Surrogate-model predictions

{"formula": "F-43m CuBr(110) on Pnma SrTa2O6(001)", "xc": "surrogate r2SCAN+rVV10", "separation work [J/m²]": 0.32}
{"formula": "tetragonal CuAlS2(101) on top of cubic C(111)", "xc": "surrogate r2SCAN+rVV10", "separation work [J/m²]": 2.25}
{"formula": "orthorhombic Pd3S(001) on top of stannite Cu2CdGeTe4(110)", "xc": "surrogate r2SCAN+rVV10", "remark": "this method failed a lab check: work of separation", "separation work [J/m²]": 1.72}
{"formula": "fcc Al(100) on top of tetragonal CuInSe2(110)", "xc": "surrogate r2SCAN+rVV10", "remark": "this method failed a lab check: work of separation", "separation work [J/m²]": 0.85}
{"formula": "hexagonal MoN(11-20) on top of cubic Fe(110)", "xc": "surrogate r2SCAN+rVV10", "separation work [J/m²]": 3.83}
{"formula": "tetragonal W5Si3(101) on top of tetragonal Ta3B2(100)", "xc": "surrogate r2SCAN+rVV10", "separation work [J/m²]": 5.07}
{"formula": "cubic TbHg(110) on top of tetragonal AgAlSe2(101)", "xc": "surrogate r2SCAN+rVV10", "remark": "this method failed a lab check: work of separation", "separation work [J/m²]": 1.61}
{"formula": "Pt3Sn(111) deposited on MoO3(100)", "xc": "surrogate r2SCAN+rVV10", "remark": "this method failed a lab check: a work of adhesion's change between two substrates", "ideal work of separation (W_sep) [J/m²]": 0.72}
{"formula": "orthorhombic Pt2Ge3(100) on top of orthorhombic RuSb2(110)", "xc": "surrogate r2SCAN+rVV10", "remark": "this method failed a lab check: work of separation", "separation work [J/m²]": 1.63}
{"formula": "orthorhombic SrBi2Ta2O9(100) on top of cubic AgCl(100)", "xc": "surrogate r2SCAN+rVV10", "separation work [J/m²]": 0.8}
{"formula": "orthorhombic Pd3Te2(010) on top of cubic TbHg(110)", "xc": "surrogate r2SCAN+rVV10", "separation work [J/m²]": 2.5}
{"formula": "orthorhombic PdSi(011) on top of orthorhombic Ir3Si4(100)", "xc": "surrogate r2SCAN+rVV10", "separation work [J/m²]": 3.3}